Approximate values from a learned model for known or invented materials (not calculations):

[ML-r²SCAN] amorphous Co91Y5P4 alloy (remark: a learned potential made the glass): density = 8.33 g/cm³
[ML-r2SCAN+rVV10] amorphous 56.1ZnO-38.1SnO2-5.8Ga2O3 (mol%) (remark: a learned potential made the glass): density = 6.06 g/cm³
[ML-r2SCAN+rVV10] a-Ge32Se32Te36 (remark: a learned potential made the glass): density = 4.87 g/cm³
[ML-r2SCAN+rVV10] a-Si10Se90 (remark: a learned potential made the glass): density = 3.94 g/cm³
[ML-r2SCAN+rVV10] amorphous 42ZnO-29.5MgO-13.6Al2O3-14.8WO3 (mol%) (remark: a learned potential made the glass): density = 4.81 g/cm³
[ML-r2SCAN+rVV10] a-S26Al26Se48 (remark: a learned potential made the glass): density = 3.40 g/cm³
[ML-r2SCAN+rVV10] a-Ag42Si14Se44 (remark: a learned potential made the glass): density = 6.14 g/cm³
[ML-r2SCAN+rVV10] amorphous 27.4Ga2O3-45.9SiO2-26.8ZnO (mol%) (remark: a learned potential made the glass): density = 3.96 g/cm³